Machine-learning estimates, not calculations

ML-HSE06 gives the nearest-neighbour configuration of the Hf monovacancy and Y substituting for Hf in monoclinic HfO2 (space group P21/c) a binding energy (positive if they attract) (Y_Hf(-1) + v_Hf(-4) → Y_Hf–v_Hf(-5)) of -0.62 eV. ML-HSE06 predicts that a nearest-neighbor pair of a Na_i interstitial and an extra, interstitial H atom in silicon has a binding energy in the neutral charge state of 1.5 eV.